| compound | method | remark | work of separation [J/m²] |
|---|---|---|---|
| bilayer V2O5 | ML-r²SCAN+rVV10 | this method failed a lab check | 0.43 |
| BL Au$_2$Se$_3$O$_{10}$ | ML-r²SCAN+rVV10 | this method failed a lab check | 0.40 |
| BL V$_2$Se$_2$O$_7$F$_2$ | ML-r²SCAN+rVV10 | this method failed a lab check | 0.64 |
| BL HfCu$_2$Se$_4$ | ML-r²SCAN+rVV10 | this method failed a lab check | 0.35 |
| BL RhSe | ML-r²SCAN+rVV10 | this method failed a lab check | 0.54 |
| BL TiCl$_2$ | ML-r²SCAN+rVV10 | this method failed a lab check | 0.20 |
| BL CrAsS$_4$ | ML-r²SCAN+rVV10 | this method failed a lab check | 0.26 |
| BL LaOI | ML-r²SCAN+rVV10 | this method failed a lab check | 0.26 |
| BL (BrO)$_2$SO$_4$ | ML-r²SCAN+rVV10 | this method failed a lab check | 0.21 |
| bilayer BaSnF4 | ML-r²SCAN+rVV10 | this method failed a lab check | 0.32 |
| bilayer Sr3Rh2O5I2 | ML-r²SCAN+rVV10 | this method failed a lab check | 0.31 |
| BL Zr$_2$VSe$_2$ | ML-r²SCAN+rVV10 | this method failed a lab check | 0.42 |
| BL ZrSe$_2$I$_2$ | ML-r²SCAN+rVV10 | this method failed a lab check | 0.23 |
| BL MnTe | ML-r²SCAN+rVV10 | this method failed a lab check | 0.32 |
| BL CuInP$_2$Se$_6$ | ML-r²SCAN+rVV10 | this method failed a lab check | 0.28 |
| BL Ta$_2$CuS$_4$ | ML-r²SCAN+rVV10 | this method failed a lab check | 0.40 |
| bilayer CaIn2Se4 | ML-r²SCAN+rVV10 | this method failed a lab check | 0.26 |
| BL Pt$_2$TlS$_3$ | ML-r²SCAN+rVV10 | this method failed a lab check | 0.49 |
| BL CaHI | ML-r²SCAN+rVV10 | this method failed a lab check | 0.23 |
| BL MgIn$_2$Te$_4$ | ML-r²SCAN+rVV10 | this method failed a lab check | 0.24 |
| BL ThTe$_3$ | ML-r²SCAN+rVV10 | this method failed a lab check | 0.29 |
| BL MnS$_2$ | ML-r²SCAN+rVV10 | this method failed a lab check | 0.30 |
| bilayer GaAsSe | ML-r²SCAN+rVV10 | this method failed a lab check | 0.26 |
| bilayer CaPSe3 | ML-r²SCAN+rVV10 | this method failed a lab check | 0.21 |
| BL VNi$_2$Te$_2$ | ML-r²SCAN+rVV10 | this method failed a lab check | 0.38 |
| BL AlCrS$_3$ | ML-r²SCAN+rVV10 | this method failed a lab check | 0.28 |
| BL KHg$_5$Cl$_{11}$ | ML-r²SCAN+rVV10 | this method failed a lab check | 0.37 |
| BL InSb$_2$Se$_4$Cl | ML-r²SCAN+rVV10 | this method failed a lab check | 0.33 |
| bilayer VTe | ML-r²SCAN+rVV10 | this method failed a lab check | 0.35 |
| bilayer Nb2Te | ML-r²SCAN+rVV10 | this method failed a lab check | 0.52 |
| bilayer FeCl2 | ML-r²SCAN+rVV10 | this method failed a lab check | 0.21 |
| BL Nb$_3$SBi$_7$ | ML-r²SCAN+rVV10 | this method failed a lab check | 0.40 |